| Formula | Symmetry | Functional | Effective mass of a hole (m*h) [m0] |
|---|---|---|---|
| rhombohedral Mg2GeBr6 | No. 146 | ML-r2SCAN+rVV10 | 2.05 |
| SrI·H2O | Pmma | ML-r2SCAN+rVV10 | 1.46 |